* P213 ZrOS(110) on Ia-3 La2O3(110): ML-r²SCAN+rVV10 with HSE06 band edges VBO (ZrOS relative to La2O3) 1.03 eV
* SrGaAlS4 [P4/nbm], Zn on Ga's site: ML-hybrid DFT (HSE06) (remark: further charges may be stable) (1-/0) acceptor level above the valence band 0.63 eV